Approximate values from a learned model for materials that may not exist (not calculations).

With ML-HSE06 + SOC, we obtain for In0.5625Al0.4375As0.9375P0.0625/In0.125Al0.875As0.625Sb0.375 on In0.375Al0.625As(001) (remark: this method failed a lab check) a hole barrier from the first layer into the second of -0.27 eV.